Estimated by a model fitted to DFT

beta-carborundum, (F_i–Cl_i) defect complex / surrogate HSE06 / binding energy (positive if they attract) (Cl_i(+1) + F_i(+1) → Cl_i–F_i(+2)) 0.59 eV
wurtzite beryllium monoxide, migration of the Ge interstitial, doubly negative / ML-estimated HSE06 / migration barrier 1.57 eV